Surrogate-model predictions

According to surrogate r²SCAN+rVV10, the Pt2Si(100)/NaYS2(10-14) interface (remark: this method failed a lab check: work of separation) has a W_sep of 0.97 J m-2.
At the surrogate r²SCAN+rVV10 level, Pm-3m YZn(110) on C2/m GaTe(20-1) (remark: this method failed a lab check: work of separation) shows a W_sep of 0.68 J m-2.
At the surrogate r²SCAN+rVV10 level, the W5Si3(110)/ScNi2(111) interface shows a W_sep of 4.59 J m-2.
According to surrogate r²SCAN+rVV10, the Ta5N6(0001)/NiCl2(0001) interface (remark: this method failed a lab check: work of separation) has a W_sep of 0.89 J m-2.
At the surrogate r²SCAN+rVV10 level, Pm-3m ThRh3(111) on I4/mcm Ta5Si3(101) shows a W_sep of 4.35 J m-2.
At the surrogate r²SCAN+rVV10 level, the Ti8C5(01-12)/CuSbS2(001) interface (remark: this method failed a lab check: work of separation) shows a W_sep of 2.95 J m-2.
At the surrogate r²SCAN+rVV10 level, the La2O2S(0001)/LaOF(101) interface shows a W_sep of 1.77 J m-2.
At the surrogate r²SCAN+rVV10 level, the MgPd(100)/TiB2(10-11) interface shows a W_sep of 3.05 J m-2.
According to surrogate r²SCAN+rVV10, the CaO(100)/PbS(100) interface has a W_sep of 0.5 J m-2.
According to surrogate r²SCAN+rVV10, Fm-3m Ag(111) on Fd-3m MgCu2(111) has a W_sep of 2.7 J m-2.
According to surrogate r²SCAN+rVV10, the Sr(0001)/CoSi(110) interface has a W_sep of 2.09 J m-2.
According to surrogate r²SCAN+rVV10, the Pt3Ge2(101)/CuSbS2(100) interface (remark: this method failed a lab check: work of separation) has a W_sep of 1.16 J m-2.
At the surrogate r²SCAN+rVV10 level, P42/mnm ZnSb2O6(100) on Pm-3m Ca3SnO(110) shows a W_sep of 2.34 J m-2.
According to surrogate r²SCAN+rVV10, P63/mmc PdTe(10-10) on Pnma LaScO3(100) (remark: this method failed a lab check: work of separation) has a W_sep of 0.71 J m-2.
At the surrogate r²SCAN+rVV10 level, the Mo3Ga(110)/SrZnF4(112) interface (remark: this method failed a lab check: work of separation) shows a W_sep of 1.57 J m-2.
At the surrogate r²SCAN+rVV10 level, the Fe3Al2Si4(001)/Ti2InN(0001) interface shows a W_sep of 4.31 J m-2.
At the surrogate r²SCAN+rVV10 level, the TiRu(110)/KPrS2(10-14) interface (remark: this method failed a lab check: work of separation) shows a W_sep of 1.58 J m-2.
According to surrogate r²SCAN+rVV10, the Ca2PI(0001)/SnS2(0001) interface has a W_sep of 0.16 J m-2.
At the surrogate r²SCAN+rVV10 level, Pnma ZrGe(010) on Fm-3m HoTe(100) shows a W_sep of 1.54 J m-2.
At the surrogate r²SCAN+rVV10 level, the AlB2-type YSi2(10-10)/SrO2(001) interface (remark: this method failed a lab check: work of separation) shows a W_sep of 2.73 J m-2.
At the surrogate r²SCAN+rVV10 level, the V3Sb(110)/BaSnO3(110) interface (remark: this method failed a lab check: work of separation) shows a W_sep of 3.95 J m-2.
According to surrogate r²SCAN+rVV10, P-31c Ti3O(10-10) on Pm-3m YMg(110) has a W_sep of 2.51 J m-2.
According to surrogate r²SCAN+rVV10, P21/c Sr2B2O5(001) on P4/nmm CaHCl(001) has a W_sep of 0.27 J m-2.
According to surrogate r²SCAN+rVV10, the ThNi2(10-11)/Ba2NF(0001) interface (remark: this method failed a lab check: work of separation) has a W_sep of 1.13 J m-2.